ML estimates.

ML-r2SCAN+rVV10 predicts that KRhS2 [R-3m] has a density of 4.4 g cm⁻³.
ML-r2SCAN predicts that Nb2AuZn [P4/mmm] has a density of 11 g cm⁻³.